Na₄GeO₃(NCs₂)₂ [C2/c]
functional: ML-r²SCAN
estimated bandgap volume deformation potential αV: -4.23 eV

Zr₂Tc₃W [R-3m]
functional: ML-r²SCAN
Debye velocity: 2.47 km/s